These calculated values have been blurred a little, so none is exact.

Evaluating the association energy for Mg_C[+] + Sn_C[0] + h⁺ → (Mg_C–Sn_C)[2+] (positive if bound) for a Sn–Mg defect pair (SnC–MgC) in diamond (C) with approximate HSE06 hybrid DFT gives 4.8 eV.
System: a Fe–Sn defect pair (Fe_i–Sn_Si) in c-Si; functional: approximate HSE06 hybrid DFT; association energy for Fermi level at the valence band maximum (positive if bound): 0.28 eV.
Modelling a Ti–Si defect pair (TiZr–SiZr) in monoclinic ZrO2 (remark: some electrons of Si_Zr–Ti_Zr(-3) may be the host's own; some electrons of Si_Zr(-2) may be the host's own) with approximate r2SCAN meta-GGA, one finds that the association energy for Si_Zr[2−] + Ti_Zr[−] → (Si_Zr–Ti_Zr)[3−] (positive if bound) is about 0.08 eV.
For reference, the approximate HSE06 hybrid DFT association energy for Fermi level in the middle of the gap (positive if bound) for a Zr–Si defect pair (ZrHf–SiHf) in baddeleyite-type HfO2 is about 0.39 eV.
